# A fitted model's guesses

crystal; space group; system; method; remark; ionisation energy [eV]
Ba3Se2S; Cc, monoclinic; (100)-oriented surface; ML-r2SCAN+rVV10; -; 4.52
Mg2BeTeSe2; P3m1; (0001) surface; ML-r2SCAN; -; 5.76
Ti3InSn3B2N3O9; P-1, triclinic; (011)-oriented surface; ML-r2SCAN+D4; -; 5.43
HgCdSe2; R3m; (11-20) surface; ML-r2SCAN+rVV10; -; 5.68
WSi31; Cm, monoclinic; (11-1)-oriented surface; ML-r2SCAN; -; 4.92
SrAuF4; I4/mcm; (101) surface; ML-r2SCAN; -; 6.34
sodium zinc orthosilicate; Pc, monoclinic; (010)-oriented surface; ML-r2SCAN+rVV10; -; 5.46
Cs2Rb3CuSb2; R-3m, rhombohedral; (10-14)-oriented surface; ML-r2SCAN+rVV10; -; 1.94
ordered Cs0.75Rb0.25Au; P6_3/mmc, hexagonal; (10-11)-oriented surface; ML-r2SCAN; -; 3.00
Y2S3; Fddd; (010) surface; ML-r2SCAN; -; 5.62
YLuBi4S9; P-3c1; (0001) surface; ML-r2SCAN+rVV10; -; 6.72
CsYP2Se7; C2, monoclinic; (110)-oriented surface; ML-r2SCAN; -; 5.35
GdScO3; Pnma; (100) surface; ML-r2SCAN; -; 6.08
Na2SnO2; P-1; (011) surface; ML-r2SCAN+rVV10; -; 3.98
lanthanum gallate; P2_1/c, monoclinic; (110)-oriented surface; ML-r2SCAN; -; 5.77
BaSc2Si3O10; P21/m; (10-2) surface; ML-r2SCAN; -; 6.34
Ba4TiN4; P-1, triclinic; (100)-oriented surface; ML-r2SCAN; -; 1.51
Y2CrW3O13; Pnma; (100) surface; ML-r2SCAN+U; -; 4.85
Fr4K2Na3Bi3Br18; C2/c, monoclinic; (010)-oriented surface; ML-r2SCAN; -; 6.34
NiGa2O4; Imma; (110) surface; ML-r2SCAN+U; -; 5.90
scandium oxide; Pnma, orthorhombic; (100)-oriented surface; ML-r2SCAN; -; 6.99
Pr2Ge2O7; Fd-3m, cubic; (111)-oriented surface; ML-PBEsol; 4f levels left out; 5.78
LaAsP; P2_1/c, monoclinic; (112)-oriented surface; ML-r2SCAN+rVV10; -; 3.83
CsK2Au3As2; R-3m, rhombohedral; (10-17)-oriented surface; ML-r2SCAN+rVV10; -; 2.95